Machine-learning estimates, not calculations

| Crystal | Space group | Case | Theory | Diffusion barrier [eV] |
|---|---|---|---|---|
| ZnSe | F-43m | vacancy-mediated S_Se (V_Se partner) in charge state +1, zinc-blende | ML-estimated HSE06 | 1.94 |